Estimated by a model fitted to DFT

ML-r²SCAN+rVV10 predicts that LaPd3(111) grown on Co2AlSi2(0001) has a work of separation of 2.95 J/m². ML-r²SCAN+rVV10 gives Ge(110) grown on LiZnN(110) a work of separation of 1.46 J/m². ML-r²SCAN+rVV10 predicts that HfIr3(110) grown on Hf5Te4(110) has a work of separation of 3.23 J/m². ML-r²SCAN+rVV10 gives Si(100) grown on RbI(100) a work of separation of 0.34 J/m². ML-r²SCAN+rVV10 predicts that TiAlN2(001) [rock salt (100)] grown on Ni3P(110) has a work of separation of 3.13 J/m². ML-r²SCAN+rVV10 gives a Sn(100)/B-terminated W2B(001) (CuAl2 structure) stack (remark: this method has passed no lab check, and failed one on pairs that react) a work of separation of 1.73 J/m². ML-r²SCAN+rVV10 predicts that GaP(110) grown on Ca3BiN(110) has a work of separation of 0.87 J/m². ML-r²SCAN+rVV10 predicts that Nb2Se(001) grown on Rh(110) has a work of separation of 2.69 J/m². ML-r²SCAN+rVV10 predicts that MgO2H2(0001) grown on BaAl2O4(0001) has a work of separation of 1.27 J/m². ML-r²SCAN+rVV10 predicts that W2C(111) grown on NaI(110) (remark: this method failed a lab check: work of separation) has a work of separation of 0.9 J/m². ML-r²SCAN+rVV10 predicts that Nb(100) grown on Ti6O(10-10) has a work of separation of 3.98 J/m². ML-r²SCAN+rVV10 predicts that monoclinic BiVO4(010) grown on MnS(100) has a work of separation of 1.08 J/m². ML-r²SCAN+rVV10 gives TiSi(001) grown on Pd3B(110) a work of separation of 3.19 J/m². ML-r²SCAN+rVV10 predicts that SrPd5(0001) grown on Ag3Sn(100) has a work of separation of 2.99 J/m². ML-r²SCAN+rVV10 predicts that Pmc21 AlGaN2(100) [wurtzite (11-20)] on R-3 MgPdF6(01-12) has a work of separation of 2.24 J/m². ML-r²SCAN+rVV10 predicts that Th(111) grown on PtSi(100) has a work of separation of 3.68 J/m².